Machine-learning estimates, not calculations

[ML-r2SCAN+rVV10] Nb(100) grown on ScVO4(101) (remark: this method failed a lab check: work of separation): interface separation energy = 2.37 J m-2
[ML-r2SCAN+rVV10] VN(100) grown on LaOS(110) (remark: this method failed a lab check: work of separation): interface separation energy = 0.83 J m-2
[ML-r2SCAN+rVV10] Xe(110) grown on GaAs(100): interface separation energy = 0.17 J m-2
[ML-r2SCAN+rVV10] BaF2(110) with an AgMg(110) overlayer (remark: this method failed a lab check: a work of adhesion's change between two substrates): work of interfacial separation per unit area = 0.7 J m-2
[ML-r2SCAN+rVV10] TiSb2(110) grown on RhSi(100): interface separation energy = 1.96 J m-2
[ML-r2SCAN+rVV10] P6/mmm TaB2(10-11) on R-3m RbSmSe2(0001) (remark: this method failed a lab check: work of separation): interface separation energy = 0.34 J m-2
[ML-r2SCAN+rVV10] I41/amd Mo2N(100) on P63/mcm Zr5Si3(10-10): interface separation energy = 3.68 J m-2
[ML-r2SCAN+rVV10] Mo2B(001) grown on YPt2(100): interface separation energy = 4.07 J m-2